# Estimates from a network trained on simulations for materials that may not exist (not first-principles results)

With ML-PBEsol, we obtain for Sc₂Hf₅Fe₆Sb₇ (space group I4̄m2) a predicted band gap of 0.00 eV.